Estimated by a model fitted to DFT

| Formula | Theory | Remark | Work of separation W_sep [J m-2] |
|---|---|---|---|
| I4/mmm TiGa₃(101)/C2/m HgCdO₂(100) stack | estimated r²SCAN+rVV10 | this method failed a lab check: work of separation | 2.47 |
| Fm3̄m Au(111)/Pm3̄m NbIr₃(110) stack | estimated r²SCAN+rVV10 | - | 3.45 |
| I4/mcm Fe2B(101) on Pm-3n Mo3Ge(100) | estimated r²SCAN+rVV10 | - | 3.89 |
| I4/mmm TiAl₃(001)/I4̄2d CuInTe₂(110) stack | estimated r²SCAN+rVV10 | this method failed a lab check: work of separation | 1.66 |
| Fm3̄m ThSe(100)/P4₂/mnm MgF₂(100) stack | estimated r²SCAN+rVV10 | this method failed a lab check: work of separation | 0.56 |
| Fm3̄m CoSi₂(110)/F4̄3m GaSb(110) stack | estimated r²SCAN+rVV10 | this method failed a lab check: work of separation | 1.49 |
| Fm3̄m Pd(100)/P4/mmm TiAl(110) stack | estimated r²SCAN+rVV10 | - | 5.56 |
| Pm3̄m VTc(100)/Pnma ThSe₂(101) stack | estimated r²SCAN+rVV10 | this method failed a lab check: work of separation | 2.25 |
| La(001)/LaAlO₃(112̄0) (rhombohedral perovskite type) | estimated r²SCAN+rVV10 | this method failed a lab check: a work of adhesion's change between two substrates | 1.43 |
| P6̄m2 WC(112̄0)/Fm3̄m Ca(111) stack | estimated r²SCAN+rVV10 | - | 2.56 |
| Fm3̄m HfC(100)/Fm3̄m PtIn₂(111) stack | estimated r²SCAN+rVV10 | - | 1.34 |
| I4/mmm TiAl3(001) on Pnma CoB(110) | estimated r²SCAN+rVV10 | - | 4.34 |
| Pm3̄m YAg(110)/P4₂/mnm MgF₂(110) stack | estimated r²SCAN+rVV10 | this method failed a lab check: work of separation | 0.93 |
| Fm-3m Ag(111) on Pnma YCrO3(001) | estimated r²SCAN+rVV10 | this method failed a lab check: work of separation | 1.04 |
| Cmc2₁ WP₂(010)/Pnma Ca₂SiO₄(110) stack | estimated r²SCAN+rVV10 | this method failed a lab check: work of separation | 0.43 |
| P6₃/mmc Ti₂AlC(0001)/P4/mmm CuAu(110) stack | estimated r²SCAN+rVV10 | - | 4.4 |
| I4/mmm Gd₂BiO₂(101)/Pm3̄m TiRu(110) stack | estimated r²SCAN+rVV10 | - | 2.36 |
| I4/m Zr₅Te₄(100)/Pm3̄m AuZn(111) stack | estimated r²SCAN+rVV10 | - | 1.28 |
| Ce(111)/CaCO₃(101̄4) (calcite type) | estimated r²SCAN+rVV10 | this method failed a lab check: a work of adhesion's change between two substrates | 0.93 |
| I4/mmm TaNi₂(001)/Fm3̄m NiSi₂(110) stack | estimated r²SCAN+rVV10 | - | 4.07 |
| V(110)/Sn-terminated Zr₂SnC(0001) (211 MAX type) | estimated r²SCAN+rVV10 | this method has passed no lab check, and failed one on pairs that react | 3.69 |
| I4/mcm Mo5Si3(110) on Pnma Co2Si(001) | estimated r²SCAN+rVV10 | - | 4.4 |
| P6/mmm ThNi2(10-11) on I4/m Zr5Te4(110) | estimated r²SCAN+rVV10 | - | 1.66 |
| P6/mmm NbB2(0001) on Fd-3m Si(110) | estimated r²SCAN+rVV10 | this method failed a lab check: work of separation | 4.26 |
| R3̄m SrSn₂As₂(0001)/P4/nmm ZrSiSe(001) stack | estimated r²SCAN+rVV10 | - | 0.4 |
| P3̄m1 PtTe₂(0001)/R3̄m MgCN₂(011̄2) stack | estimated r²SCAN+rVV10 | this method failed a lab check: work of separation | 0.29 |
| Pm3̄m ZrRh₃(100)/Pm3̄m LaMg(110) stack | estimated r²SCAN+rVV10 | - | 3.8 |
| Pnma CoB(210) on Pm-3m KMgF3(100) | estimated r²SCAN+rVV10 | this method failed a lab check: work of separation | 0.67 |
| Fd3̄m YPt₂(110)/Im3̄m V(110) stack | estimated r²SCAN+rVV10 | - | 4.53 |
| Fm-3m ScS(100) on P63/mmc Mg(0001) | estimated r²SCAN+rVV10 | - | 0.85 |
| Ag(111)/MoC(101̄0) (tungsten carbide type) | estimated r²SCAN+rVV10 | this method has passed no lab check, and failed one on pairs that react | 2.55 |
| Fd3̄m C(100)/Pna2₁ CdP₂(010) stack | estimated r²SCAN+rVV10 | - | 2.39 |